# Properties predicted by machine learning for materials that may not exist

Calculations on Ca₄ZrFe₂Cu₆Se₁₂ (space group P1) with ML-r2SCAN+rVV10 yield an energy separation between the two highest valence bands of 0.08 eV.

With ML-r2SCAN meta-GGA, we obtain for LaCdAl (space group C2/m) an elastic constant C11 of 108 GPa.

Calculations on Y₆AgGa₅ (space group Cmmm) with ML-r2SCAN meta-GGA yield a mean interband ε″ (800–2500 nm) of 26.

Calculations on Gd2BrCl5 (space group Pm) with ML-r2SCAN+rVV10 yield an energy separation to the next valence band of the same spin of 0.08 eV.

With ML-r2SCAN meta-GGA, we obtain for Ti₃VZr₂ (space group P4/mmm) a spin polarization P at the Fermi energy of -1 %.

With ML-r2SCAN meta-GGA, we obtain for Sr₃BCNCl₂ (space group Pnma) a Poisson's ratio (μ) of 0.32.

With ML-r2SCAN meta-GGA, we obtain for Sr₃Mg₂CdZn₃Sb₆ (space group P31m) a hole density-of-states effective mass of 0.7 m₀.

Calculations on CdAl₂Te₂S₂ (space group P1) with ML-r2SCAN+rVV10 yield an elastic constant C13 of 29 GPa.

With ML-r2SCAN meta-GGA, we obtain for Cu₁₃Zn₁₁N₁₂ (space group P3m1) a density of 6.7 g/cm3.

Calculations on Ni3In2Bi5 (space group C2/m) with ML-r2SCAN meta-GGA yield a ρλ along the worst axis of 36 ×10⁻¹⁶ Ω m².

Calculations on the (101̄1) facet of Ac₂SeSF₂ (space group P3̄m1) with ML-r2SCAN meta-GGA yield an average surface stress (f_xx + f_yy)/2 (positive in tension) of 0.9 N/m.

With ML-r2SCAN+U and HSE06, we obtain for Mg₂FeAl₃O₈ (space group P2₁) a maximum effective transverse piezoelectric stress constant of a clamped thin film of 0.13 C/m2.